Formula & Space group & Case & Method & Remark & Result \\
\hline
cadmium germanium diarsenide & I-42d & H_i & ML-DD-RSH-CAM & further charges may be stable & (0/+) CTL above the VBM 0.5 eV \\
BaCuV2O7 & P2/c & - & ML-r²SCAN+U & - & estimated bandgap energy 2.1 eV \\